These calculated values have been blurred a little, so none is exact.

The diffusivity activation energy EA for vacancy-mediated indium diffusion on the silver sublattice in fcc Ag (Fm-3m), according to approximate r2SCAN, is 1.0 eV.
The approximate r2SCAN result for the E_bind (positive = bound) for As_Si^{+1} + C_i^{0} → (As_Si-C_i)^{+1} of As on Si's site next to interstitial C in diamond cubic Si (Fd-3m) is about 0.16 eV.
Next is a B13C2(0001) contact to InGaN2(010) [wurtzite (10-10)] (remark: this method failed a lab check: a barrier's change between two metals on one substrate), where approximate r2SCAN+rVV10 with HSE06 band edges puts the p-type SBH at about 2.0 eV.
The value we adopt for the approximate PBE0 E_bind (positive = bound) for V_N^{+1} + V_Si^{-2} → (V_N-V_Si)^{-1} of a vacancy of N next to a vacancy of Si in β-Si3N4 (P63/m) (remark: v_Si can rearrange into a lower defect) is about 3.90 eV.
